Estimates, from a fitted model

Columns: ML-estimated band gap [eV]; ML-estimated average atomic volume [Å³/atom]
Pb3CdNb2O9 (lead cadmium niobium oxide): 3.28, 14.2
Cs2SnI2Br1.6Cl2.4: 2.07, 37
LaNa5GeSb4: 0.72, 29
hexagonal KCdAs (potassium cadmium arsenide) (P63/mmc, No. 194): 0.49, 28
Co6Sb4Te15: 0.20, 25
BaHfO0.06N1.94: 2.14, 17.7
CeO6 (cerium oxide): 2.32, 15.4
gadolinium titanium niobate: 3.77, 12.2
orthorhombic RbYHgTe3 (rubidium yttrium mercury telluride) (Cmcm, No. 63): 1.70, 35
Ba6Yb14Al4S33 (barium ytterbium aluminum sulfide): 2.25, 23
GaTe0.87Se0.13: 1.55, 29
NaBr0.2Cl0.8: 7.72, 23
Sr2.1Ca0.9Bi2: 0.73, 38
Cs1.6Rb0.4O (cesium rubidium oxide): 1.79, 31
barium gadolinium tantalate: 4.61, 15.3
TaAg3S4 (tantalum silver sulfide): 2.61, 25
Ba0.99Ca2.01SiO: 0.87, 24
Y6Cr0.11Ge0.89Se10: 1.55, 24
RbNbTe2O7: 3.69, 16.6
tetragonal Cs3AgSn3Se8 (cesium silver tin selenide) (P4/nbm, No. 125): 1.78, 34
Cs6Ta1.15Nb2.85S25 (cesium tantalum niobium sulfide): 1.91, 28
Ba2Cu5Ge2S9: 2.43, 21
ZnAg2GeSe4: 1.61, 24
MgHg2Cl6: 4.35, 26